ML-r2SCAN+rVV10 gives YAgS₂ (P2/m) a bulk elastic modulus of 62 GPa.

ML-DFT (r2SCAN) gives PdTlRh₂ (Fm3̄m) a bulk elastic modulus of 183 GPa.